Surrogate-model predictions

Formula, Functional, Remark, Work of separation [J/m^2]
Immm Nb3B4(101) on Fm-3m Ag(110), estimated r²SCAN+rVV10, -, 2.52
tetragonal CoGa₃ (100)/cubic YSe (100) stack, estimated r²SCAN+rVV10, -, 1.55
P6/mmm LaCu2(0001) on P-6m2 WN(0001), estimated r²SCAN+rVV10, -, 4.71
I4/mmm In(101) on I4/mcm Zr2Si(101), estimated r²SCAN+rVV10, -, 2.29
tetragonal Sn (110)/rhombohedral Bi₂Te₂S (0001) stack, estimated r²SCAN+rVV10, this method failed a lab check: work of separation, 0.34
trigonal Sb₂Te (0001)/cubic ZrB₁₂ (111) stack, estimated r²SCAN+rVV10, -, 1.21
P213 CoSi(100) on Im-3m W(100), estimated r²SCAN+rVV10, -, 5.18
cubic FeRh (110)/CrB-type NiB (010) stack, estimated r²SCAN+rVV10, -, 3.58
tetragonal NbTe₄ (110)/orthorhombic Ca₂Si (100) stack, estimated r²SCAN+rVV10, this method failed a lab check: work of separation, 1.53
orthorhombic Cu₂SnTe₃ (121)/tetragonal ZnF₂ (101) stack, estimated r²SCAN+rVV10, this method failed a lab check: work of separation, 0.57
Be(0001) on B-ended Mo2B(001) (CuAl2 structure), estimated r²SCAN+rVV10, "this method has passed no lab check, and failed one on pairs that react", 3.74
monazite-type LaPO₄ (001) covered by Al (001), estimated r²SCAN+rVV10, this method failed a lab check: a work of adhesion's change between two substrates, 0.68
R-3m RbYS2(0001) on P4/mmm K2PdCl4(100), estimated r²SCAN+rVV10, -, 0.67
bct In (101)/cubic NaBr (100) stack, estimated r²SCAN+rVV10, this method failed a lab check: work of separation, 0.26
I4/mcm Zr2Si(001) on Fm-3m ZrN(100), estimated r²SCAN+rVV10, -, 3.17
Fe2P-type Pd₂Si (112̄1)/hexagonal TaB₂ (0001) stack, estimated r²SCAN+rVV10, -, 4.02